Neither calculated nor measured, every value below is a machine-learned model's estimate of what the named method would find. Some random noise has been added.

ML-estimated HSE06 predicts the pair binding energy (energy of the isolated neutral defects minus that of the neutral pair) for substitutional Mo on the B site with interstitial Co as its nearest neighbour in bulk hexagonal BN to be 2.2 eV.
Our ML-estimated r2SCAN estimate of the energy of segregation (dopant at the optimal interface site minus dopant in the semiconductor) for an extra Co atom between lattice sites sitting between the HfRh3 film and the Si(110) surface (remark: an idealized interface) is -2.8 eV.
With ML-estimated r2SCAN, the energy of segregation (dopant at the optimal interface site minus dopant in the semiconductor) for La (fcc) on Si(111) with interstitial Fe at the interface (remark: an idealized interface) is about -1.81 eV.
For a system consisting of the first-neighbour pair formed by substitutional F on the O site and the S-on-O substitution in α-Al2O3 (remark: all defects neutral), the ML-estimated HSE06 binding energy is -0.1 eV.
Method: ML-estimated HSE06; property: binding energy (energy released when two neutral defects form a neutral pair); structure: an interstitial Ni atom and a single Al vacancy in adjacent positions in the AlN (P63mc) lattice; value: about 8.85 eV.
If you need the neutral-state binding energy for an interstitial F atom directly beside a single H interstitial in ZrSiO4 (I41/amd), ML-estimated HSE06 gives about 5.3 eV.
ML-estimated HSE06 puts the neutral-state binding energy for the Li_Si substitutional defect next to an interstitial Cr atom in SiGe, ordered as zinc blende (the real alloy is random) at 2.3 eV.
The value we adopt for the ML-estimated HSE06 neutral complex binding energy of SiGe, ordered as zinc blende (the real alloy is random) with one Zn atom in place of a host Ge atom sitting right next to a single Hf interstitial is 2.3 eV.
The pairing energy (isolated neutral defects minus neutral pair, positive if bound) obtained with ML-estimated HSE06 for the Nb-on-Ge substitution immediately neighbouring substitutional Fe on the Ge site in germanium is about 2.6 eV.
For one Na atom in an interstitial position adjacent to a single Te atom replacing S in WS2 (P63/mmc) (remark: all defects neutral), we find the ML-estimated HSE06 defect-defect binding energy to be 0.2 eV.
[ML-estimated r2SCAN] The relaxed work of separation (cost per unit area of detaching the film, with the impurity on the more favourable face) for Mo-ended rhombohedral MoB2-type MoB2(0001) coated with Au(111), with B at a coverage of 0.86 ML at the boundary (remark: not checked against measurements) is 2.5 J/m².
If ML-estimated r2SCAN+rVV10 is used for In(101)/ZrO2(001) (tetragonal zirconia structure) with 1.86 ML of O between film and substrate (remark: this method failed a lab check: a work of adhesion's change between two substrates), the resulting relaxed film-substrate work of separation is 0.3 J/m2.
The ML-estimated r2SCAN number for the segregation energy (minimum dopant energy over interface sites minus its energy within the semiconductor) of a single Sb atom replacing Si at the Lu/Si(110) interface (remark: an idealized interface) is -1.3 eV.
At the ML-estimated r2SCAN level, the interfacial segregation energy for the W/SiGe(001) interface with one Co atom in an interstitial position (remark: an idealized interface) is about -2.2 eV.
